Properties predicted by machine learning for known or invented materials (not first-principles results)

At the ML-r2SCAN+rVV10 level, melt-quenched amorphous TaTiSiON (16.6 at.% Ta, 12.2 at.% Ti, 5.1 at.% Si, 45.6 at.% O and 20.5 at.% N) (remark: a learned potential made the glass) shows a density of 6.4 g/cm³.
At the ML-DFT (r2SCAN) level, amorphous Fe82Co12Zr6 (remark: a learned potential made the glass) shows a density of 7.7 g/cm³.
According to ML-r2SCAN+rVV10, a-Hf-La-Zr-O-N (cation ratio Hf:La:Zr = 47:42:11, N/(N+O) = 0.46) (remark: a learned potential made the glass) has a density of 7.7 g/cm³.
According to ML-r2SCAN+rVV10, amorphous B71La15Sc14 oxynitride with 17% N (remark: a learned potential made the glass) has a density of 3.3 g/cm³.
At the ML-DFT (r2SCAN) level, amorphous Mo29B48La19W4 (remark: a learned potential made the glass) shows a density of 7.3 g/cm³.
At the ML-DFT (r2SCAN) level, a-Au-Y-Fe-Si (23 at.% Y, 8 at.% Fe and 5 at.% Si, balance Au) (remark: a learned potential made the glass) shows a density of 12.2 g/cm³.
According to ML-r2SCAN+rVV10, melt-quenched amorphous tantalum zirconium silicon oxide (Ta0.84Zr0.08Si0.08O2.42) (remark: a learned potential made the glass) has a density of 6.9 g/cm³.
According to ML-r2SCAN+rVV10, melt-quenched amorphous aluminum silicon zirconium oxide (Si/(Al+Si+Zr) = 0.19, Zr/(Al+Si+Zr) = 0.14) (remark: a learned potential made the glass) has a density of 3.4 g/cm³.
At the ML-DFT (r2SCAN) level, melt-quenched amorphous C-B-Nb (13 at.% B and 12 at.% Nb, balance C) (remark: a learned potential made the glass) shows a density of 5.1 g/cm³.
At the ML-r2SCAN+rVV10 level, melt-quenched amorphous silicon magnesium zirconium oxide (Mg/(Si+Mg+Zr) = 0.32, Zr/(Si+Mg+Zr) = 0.09) (remark: a learned potential made the glass) shows a density of 2.9 g/cm³.
According to ML-DFT (r2SCAN), a-Mo-Ni (14 at.% Ni, balance Mo) (remark: a learned potential made the glass) has a density of 9.9 g/cm³.
At the ML-r2SCAN+rVV10 level, melt-quenched amorphous Te-Ge-Si (40 at.% Ge and 19 at.% Si, balance Te) (remark: a learned potential made the glass) shows a density of 4.9 g/cm³.
According to ML-DFT (r2SCAN), amorphous Fe46Co35B10Nb9 (remark: a learned potential made the glass) has a density of 8.1 g/cm³.
At the ML-r2SCAN+rVV10 level, amorphous Ag40Sb25Se35 (remark: a learned potential made the glass) shows a density of 7.0 g/cm³.
According to ML-r2SCAN+rVV10, melt-quenched amorphous Zn-Mg-O (cation ratio Zn:Mg = 65:35) (remark: a learned potential made the glass) has a density of 4.6 g/cm³.
According to ML-r2SCAN+rVV10, melt-quenched amorphous SiLaON (37.7 at.% Si, 2.4 at.% La, 21.6 at.% O and 38.3 at.% N) (remark: a learned potential made the glass) has a density of 3.1 g/cm³.
According to ML-r2SCAN+rVV10, amorphous Ta55Fe40Hf5 oxide (remark: a learned potential made the glass) has a density of 7.1 g/cm³.
At the ML-DFT (r2SCAN) level, a-W-Hf-Zr (24 at.% Hf and 10 at.% Zr, balance W) (remark: a learned potential made the glass) shows a density of 15.5 g/cm³.
At the ML-r2SCAN+rVV10 level, amorphous Al59Si24La17 oxynitride with 50% N (remark: a learned potential made the glass) shows a density of 3.8 g/cm³.
According to ML-r2SCAN+rVV10, melt-quenched amorphous silicon aluminum niobium oxide (Al/(Si+Al+Nb) = 0.3, Nb/(Si+Al+Nb) = 0.08) (remark: a learned potential made the glass) has a density of 2.6 g/cm³.
According to ML-r2SCAN+rVV10, melt-quenched amorphous Te-Ge-Se (42 at.% Ge and 9 at.% Se, balance Te) (remark: a learned potential made the glass) has a density of 5.4 g/cm³.
According to ML-DFT (r2SCAN), a-Hf-Nb-P (12 at.% Nb and 11 at.% P, balance Hf) (remark: a learned potential made the glass) has a density of 12.7 g/cm³.
At the ML-r2SCAN+rVV10 level, melt-quenched amorphous Ge-S-Se (25 at.% S and 19 at.% Se, balance Ge) (remark: a learned potential made the glass) shows a density of 4.3 g/cm³.
According to ML-r2SCAN+rVV10, melt-quenched amorphous Se-Sb-Te (36 at.% Sb and 23 at.% Te, balance Se) (remark: a learned potential made the glass) has a density of 5.4 g/cm³.
According to ML-r2SCAN+rVV10, melt-quenched amorphous Te-Sb-Ga (34 at.% Sb and 17 at.% Ga, balance Te) (remark: a learned potential made the glass) has a density of 5.7 g/cm³.
At the ML-DFT (r2SCAN) level, a-W-B-Co (38 at.% B and 5 at.% Co, balance W) (remark: a learned potential made the glass) shows a density of 15.7 g/cm³.
According to ML-r2SCAN+rVV10, amorphous La57N27Al16 oxide (remark: a learned potential made the glass) has a density of 5.5 g/cm³.
At the ML-r2SCAN+rVV10 level, melt-quenched amorphous tin magnesium oxide (Mg/(Sn+Mg) = 0.27) (remark: a learned potential made the glass) shows a density of 5.9 g/cm³.
At the ML-DFT (r2SCAN) level, a-Zr-Ta-Ni (45 at.% Ta and 4 at.% Ni, balance Zr) (remark: a learned potential made the glass) shows a density of 10.5 g/cm³.
At the ML-r2SCAN+rVV10 level, melt-quenched amorphous hafnium zinc oxide (Zn/(Hf+Zn) = 0.36) (remark: a learned potential made the glass) shows a density of 8.5 g/cm³.
According to ML-r2SCAN+rVV10, melt-quenched amorphous aluminum tantalum barium oxide (Ta/(Al+Ta+Ba) = 0.32, Ba/(Al+Ta+Ba) = 0.07) (remark: a learned potential made the glass) has a density of 5.3 g/cm³.
At the ML-DFT (r2SCAN) level, a-Zn-Ca-Fe (25 at.% Ca and 11 at.% Fe, balance Zn) (remark: a learned potential made the glass) shows a density of 4.8 g/cm³.